ML-r2SCAN predicts that NaHoS2(10-17) surface [No. 166] has an energy of hydrogen adsorption with the regularized-restored SCAN (r²SCAN) functional of 1.3 eV.

ML-HSE06 predicts that (O2)AsF6 [Immm] has a predicted E_gap of 3.1 eV.

ML-r2SCAN gives Nb4AuC3 [No. 181] an elastic shear modulus of 116 GPa.

ML-r2SCAN gives Hg3Nb4Sb5(01-15) surface [No. 166] a surface energy of 0.7 J/m^2.

ML-r2SCAN+rVV10 with HSE06 band edges gives Sc on Se's site in ScSe2 [Pnma] (remark: further charges may be stable) a (0/-1) acceptor level above the valence band of 1.0 eV.

ML-r2SCANh predicts that BaBi2O6 [No. 162] has a static relative permittivity of 11.

ML-r2SCAN+rVV10 predicts that monolayer SnS on Ir(100) has an energy per unit area to separate the interface into unrelaxed slabs of 2.9 J/m^2.

ML-r2SCAN+rVV10 gives Ta3Al2C (110) [P4_132]/Cu2ZnSiS4 (010) [Pmn2_1] (remark: this method failed a lab check) an interfacial work of separation of 1.7 J/m^2.

ML-r2SCAN+rVV10 gives melt-quenched amorphous Fe–Ti–N (51 at.% Fe, 15 at.% Ti and 34 at.% N, density 3.109 g/cm³) (remark: a learned potential made the glass) an E-modulus of 312 GPa.

ML-r2SCAN gives Ta3V6PN10 [No. 123] an elastic shear modulus of 181 GPa.

ML-r2SCAN gives MgSiP2 [No. 122] an average linear thermal expansivity at T = 300 K of 4 ×10⁻⁶ K⁻¹.

ML-DD-RSH-CAM gives Ga substituting for Mg in ordered Mg0.5Zn0.5O [No. 156] (remark: further charges may be stable) a (+1/0) donor level above the valence band of 5.3 eV.